Estimated by a model fitted to DFT

Task: estimate the ML-r2SCAN+rVV10 result for ZrGe (001) [Pnma] on a Pd7Se4 (010) [P21212] substrate.
Answer: work of separation 2.7 J m⁻²

Task: estimate the ML-r2SCAN+rVV10 result for P4/mmm SrNb4O6(001) on P6/mmm AlB2(10-12).
Answer: work of separation 2 J m⁻²

Q: What does ML-r2SCAN+rVV10 give for P63/mcm Hf5Ge3(10-10) on I-4 Zr3Te(100)?
A: The work of separation is 3.2 J m⁻².

Q: What does ML-r2SCAN+rVV10 give for Bi2O2Se (101) [I4/mmm] on a SbI3 (0001) [R-3] substrate?
A: The work of separation is 0.3 J m⁻².

Task: estimate the ML-r2SCAN+rVV10 result for Na (100) [Im-3m] on a CaSe (100) [Fm-3m] substrate (remark: this method failed a lab check: work of separation).
Answer: work of separation 0.4 J m⁻²

Q: What does ML-r2SCAN+rVV10 give for MoC (11-20) [P-6m2] on a PbTiO3 (100) [P4mm] substrate (remark: this method failed a lab check: work of separation)?
A: The work of separation is 2.2 J m⁻².

Task: estimate the ML-r2SCAN+rVV10 result for P6/mmm TiB2(10-12) on Pbcn W2C(101).
Answer: work of separation 4.9 J m⁻²

Q: What does ML-r2SCAN+rVV10 give for Ti5Si4 (100) [P41212] on a NbAs2 (001) [C2/m] substrate?
A: The work of separation is 3.3 J m⁻².

Task: estimate the ML-r2SCAN+rVV10 result for R-3m MgAl2Se4(0001) on Pm-3m SrTiO3(100).
Answer: work of separation 0.3 J m⁻²

Task: estimate the ML-r2SCAN+rVV10 result for LaPt2 (100) [Fd-3m] on a ThN (100) [Fm-3m] substrate.
Answer: work of separation 2.2 J m⁻²

Task: estimate the ML-r2SCAN+rVV10 result for Be (10-10) [P63/mmc] on a Sn (110) [I41/amd] substrate.
Answer: work of separation 1.6 J m⁻²

Q: What does ML-r2SCAN+rVV10 give for BaTiF6 (10-10) [R-3m] on an IrF3 (10-14) [R-3c] substrate?
A: The work of separation is 1.1 J m⁻².